{"compound": "amorphous Fe–Ni–Co–Zr (40 at.% Fe, 29 at.% Ni, 19 at.% Co and 12 at.% Zr)", "method": "ML-r2SCAN", "remark": "a learned potential made the glass", "density (d) [g/cm3]": 8.08}
{"compound": "film of half-Heusler ZrCoBi (110) on triclinic HfZrO4 (001) [baddeleyite (001)], coincidence cell 2", "method": "ML-r2SCAN+rVV10", "remark": "this method failed a lab check", "work of separation per unit area [J/m²]": 1.64}
{"compound": "Ba6Fe3Mo7As8P3", "space_group": "P4/mmm, #123", "method": "ML-r2SCAN", "electron-phonon resistivity at 300 K [μΩ·cm]": 94}
{"compound": "InxGa1−xN (x = 0.375)/AlxGa1−xN (x = 0.0625) heterojunction, (0001) orientation, at the in-plane lattice constant of ZnO", "method": "ML-HSE06 + spin-orbit coupling", "remark": "this method failed a lab check", "CBM of Al0.0625Ga0.9375N relative to In0.375Ga0.625N [eV]": 0.95}
{"compound": "LiMg4Er2Ga", "space_group": "I4/mcm", "system": "(211) surface", "method": "ML-r2SCAN", "E_vac − EF [eV]": 3.41}
{"compound": "La10Ta3Al4Ge5", "space_group": "R3m, #160", "method": "ML-r2SCAN", "remark": "without LO-TO splitting", "highest optical phonon frequency at Γ [cm^-1]": 274}
{"compound": "CsKAgO(NO3)", "space_group": "P4", "method": "ML-HSE06", "predicted band gap [eV]": 2.30}
{"compound": "LuBiO3", "space_group": "P4/nmm", "method": "ML-r2SCAN+rVV10", "predicted band gap [eV]": 1.23}
{"compound": "bilayer of Sr(SeH)2(H2Se)", "method": "ML-r2SCAN+rVV10", "remark": "this method failed a lab check", "separation energy per unit area [J/m²]": 0.319}
{"compound": "Ca2Ta5Ru3O13", "space_group": "Imm2", "method": "ML-r2SCAN", "predicted band gap [eV]": 0.00}
{"compound": "SbP5O15", "space_group": "P2_1/m, #11", "system": "interchange of one Sb atom and one P atom, charge: 0", "method": "ML-r2SCAN", "E_f (close antisite pair) [eV]": 2.80}
{"compound": "MgAl2SiO6", "space_group": "P2/c", "method": "ML-r2SCAN", "bulk modulus [GPa]": 171}